Approximate values: calculated results with some random noise added.

Approximate PBE0 | the Mg–Mg complex (Mg_B–Mg_B) in h-boron nitride (P63/mmc, #194) (remark: the host may rearrange around Mg_B–Mg_B(+1); Mg_B–Mg_B can rearrange into a lower defect) | binding energy of the complex (energy cost of separating the pair) for Mg_B^0 + Mg_B^+ ⇌ (Mg_B-Mg_B)^+ | 2.9 eV
The approximate r2SCAN result for the binding energy of the complex (energy cost of separating the pair) for F_O^+ + Mg_Ti^2- ⇌ (F_O-Mg_Ti)^- of the F–Mg complex (F_O–Mg_Ti) in anatase titanium dioxide (I41/amd, #141) is about 0.77 eV.
We consider the Ge–Si complex (Ge_Si–Si_N) in beta-silicon nitride (P63/m, #176) (remark: Ge_Si–Si_N can rearrange into a lower defect), for which the approximate HSE06 binding energy of the complex (energy cost of separating the pair) for Ge_Si^0 + Si_N^- ⇌ (Ge_Si-Si_N)^- is 2.34 eV.
Here the binding energy of the complex (energy cost of separating the pair) for Mg_Hf^+ + Sn_Hf^+ ⇌ (Mg_Hf-Sn_Hf)^2+ for the Mg–Sn complex (Mg_Hf–Sn_Hf) in monoclinic hafnia (remark: the host may rearrange around Mg_Hf–Sn_Hf(+2); the host may rearrange around Mg_Hf(+1)) is given by approximate PBE0 as 0.09 eV.
For a copper–oxygen divacancy (V_Cu–V_O) in copper(I) oxide (Pn-3m, #224), the binding energy of the complex (energy cost of separating the pair) for Fermi level at the conduction band minimum expected from approximate HSE06 is about -0.20 eV.
In the case of the Cl–Re complex (Cl_S–Re_Mo) in 2H-molybdenum disulphide (remark: the donor level of Re_Mo is probably too deep), the binding energy of the complex (energy cost of separating the pair) for Cl_S^0 + Re_Mo^+ ⇌ (Cl_S-Re_Mo)^+ from approximate r2SCAN is 0.4 eV.
According to approximate HSE06, the binding energy of the complex (energy cost of separating the pair) for Cl_O^+ + Mg_Zn^0 ⇌ (Cl_O-Mg_Zn)^+ for Cl on O's site next to Mg on Zn's site in wurtzite ZnO (P63mc) equals -0.05 eV.
The approximate r2SCAN data give the binding energy of the complex (energy cost of separating the pair) for V_Al^3- + V_O^+ ⇌ (V_Al-V_O)^2- for a vacancy of Al next to a vacancy of O in rhombohedral LaAlO3 (R-3c) as 1.1 eV.
